crystal & symmetry & system & functional & remark & result \\
\hline
tetragonal Ca$_{5}$Au$_{2}$O$_{8}$ & I4/mmm, No. 139 & - & ML-HSE06 hybrid DFT & - & predicted band gap 2.76 eV \\
tetragonal La$_{2}$PdRa$_{8}$(113) surface & P4/mmm, No. 123 & - & ML-r2SCAN meta-GGA & - & work function 2.42 eV \\
β-Al$_{1.25}$In$_{0.25}$Ga$_{0.5}$O$_{3}$/β-AlGa$_{0.75}$In$_{0.25}$O$_{3}$ heterostructure (substrate: β-Ga$_{2}$O$_{3}$(010)) & - & - & an ML model of a dielectric-dependent hybrid with spin–orbit coupling & this method failed a lab check & electron barrier from the first layer into the second -0.13 eV \\
triclinic AgPbF$_{6}$ & P$\bar{1}$, No. 2 & - & ML-r2SCAN+U & - & mean electron effective mass 13.7 electron masses \\
monoclinic CuSc$_{3}$O$_{6}$ & P2/c, No. 13 & - & ML-HSE06 hybrid DFT & - & electronic permittivity 5.30 \\
1L-h-BN supported on palladium(100) & - & - & ML-r2SCAN+rVV10 & - & unrelaxed work of separation 0.62 J/m² \\
sodium antimonate/Sr$_{0.5}$Pb$_{0.5}$Sn$_{0.5}$Ti$_{0.5}$O$_{3}$ heterostructure (substrate: Y$_{0.5}$Bi$_{0.5}$ScO$_{3}$(001)) & - & - & an ML model of a dielectric-dependent hybrid with spin–orbit coupling & this method failed a lab check & hole barrier from the first layer into the second -1.43 eV \\
cubic TaRuAs & F$\bar{4}$3m, No. 216 & vacant As site & ML-HSE06 hybrid DFT & further charges may be stable & transition level above valence band (0/-1) 0.83 eV \\
triclinic CsRb$_{2}$Sc$_{2}$AlF$_{12}$ & P$\bar{1}$, No. 2 & - & ML-r2SCAN meta-GGA & - & mean electron effective mass 13.3 electron masses \\
monoclinic Zn$_{2}$BeS$_{3}$(010) surface & Cc, No. 9 & - & ML-r2SCAN+rVV10 & - & surface energy 0.72 J/m² \\
tetragonal ditantalum silicide (112)/RbCuO(110) (Cmcm) Schottky contact & - & - & ML-r2SCAN+rVV10 with HSE06 band edges & this method failed a lab check & electron barrier 0.65 eV \\
amorphous SiO$_{2}$/HfO$_{2}$ interface modified by an oxide layer of 50 at.% Sc and 50 at.% Ga on a cation basis & - & - & ML-r2SCAN meta-GGA & a learned potential made the glass; this method failed a lab check; the HfO2 is largely crystalline & threshold shift -0.032 V \\
β-Al$_{0.25}$In$_{0.25}$Ga$_{1.5}$O$_{3}$/β-AlGaO$_{3}$ heterostructure (substrate: β-Al$_{0.5}$In$_{0.5}$GaO$_{3}$(010)) & - & - & an ML model of a dielectric-dependent hybrid with spin–orbit coupling & this method failed a lab check & electron barrier from the first layer into the second 0.96 eV \\
YZrAsS5 & P21/c & - & ML-r2SCAN+rVV10 & - & hole mass 1.30 m_e \\
cubic zinc aluminate (110)/hexagonal tantalum disilicide (10$\bar{1}$0) interface, lattice match 2 & - & - & ML-r2SCAN+rVV10 & this method failed a lab check & work of separation 2.35 J/m² \\
Ge$_{31}$As$_{18}$Se$_{51}$ glass (at.%) & - & - & ML-r2SCAN+D3 & a learned potential made the glass & formation energy -0.10 eV/atom \\
trigonal MnZn$_{7}$O$_{8}$ & P3m1, No. 156 & Zn self-interstitial & ML-r2SCAN with HSE06 band edges & further charges may be stable & transition level above valence band (+1/0) 1.92 eV \\
hexagonal Ba$_{3}$PdSn$_{3}$Ge$_{2}$ & P$\bar{6}$2m, No. 189 & - & ML-r2SCAN meta-GGA & - & predicted band gap 0.00 eV \\
orthorhombic Al$_{2}$SiO$_{5}$(111) surface & Pbam, No. 55 & from the bulk band edges & ML-r2SCAN meta-GGA & - & ionization potential 7.71 eV \\
monoclinic Ti$_{3}$Co$_{17}$Si$_{6}$B$_{6}$ & P2/m, No. 10 & - & ML-r2SCAN meta-GGA & - & formation energy -0.46 eV per atom \\
rhombohedral lanthanum gallium oxide (LaGaO$_{3}$) & R$\bar{3}$, No. 148 & (0001) facet & ML-r2SCAN meta-GGA & - & surface energy 0.75 J/m² \\
triclinic Bi$_{8}$CuSb$_{7}$Se$_{28}$ & P1, No. 1 & - & ML-r2SCAN meta-GGA & - & bulk modulus 19.4 GPa \\
largely disordered lanthanum/zirconia stack & - & - & ML-r2SCAN meta-GGA & a learned potential made the glass & unrelaxed work of separation 4.24 J/m² \\
orthorhombic ZnH(OH) & Cmc2$_{1}$, No. 36 & neutral vacant O site, O-rich & ML-r2SCAN meta-GGA & - & formation energy 3.51 eV \\
R-3m RbLaS2(10-14) on I4mm BaSrTi2O6(100) [perovskite (110)] & - & - & ML-r2SCAN+rVV10 with HSE06 band edges & - & valence offset (film less substrate) 1.45 eV \\
monoclinic C$_{18}$H$_{12}$Cl$_{2}$NiO$_{4}$ & C2/m, No. 12 & - & ML-r2SCAN+rVV10 & - & formation energy -0.24 eV per atom \\
manganese aluminum/zirconia stack & - & - & ML-r2SCAN meta-GGA & a learned potential made the glass; this method failed a lab check & effective work function 3.73 eV \\
Fe$_{64}$Co$_{8}$Si$_{6}$Te$_{22}$ glass (at.%) & - & - & ML-r2SCAN meta-GGA & a learned potential made the glass; the modulus is about 15% above a fully relaxed glass's & Young's modulus 79 GPa \\
monoclinic Ca$_{4}$BiGa$_{3}$O$_{10}$(010) surface & P2$_{1}$/c, No. 14 & - & ML-r2SCAN meta-GGA & - & surface energy 0.96 J/m² \\
orthorhombic Y$_{3}$TaO$_{7}$(100) on rhombohedral Ga$_{7}$Te$_{10}$(01$\bar{1}$2) & - & - & ML-r2SCAN+rVV10 with HSE06 band edges & - & valence offset (film less substrate) -2.54 eV \\
nickel monoaluminide deposited on 4H-SiC(000$\bar{1}$) & - & - & ML-r2SCAN with HSE06 band edges & this method failed a lab check & electron barrier 1.49 eV \\
rhombohedral CaCe$_{2}$Y$_{2}$ & R$\bar{3}$m, No. 166 & - & ML-r2SCAN meta-GGA & - & bulk modulus 29.6 GPa \\